# Approximate values from a learned model for real and hypothetical materials

We ran ML-DFT (r2SCAN) on largely disordered HfRu on amorphous ZrO2 with 2 O/nm² between them (remark: a learned potential made the glass; this method failed a lab check) and found that its effective gate work function φ$_m$,eff is 3.69 eV.